A fitted model's guesses for materials that may not exist (not simulated directly).

Nb2GeP (P6_3/mmc, #194), (10-10) surface plane | ML-r²SCAN+rVV10 | workfunction: 4.5 eV
RbRu(SO4)2 (R-3, #148) | ML-HSE06 | predicted Eg: 2.4 eV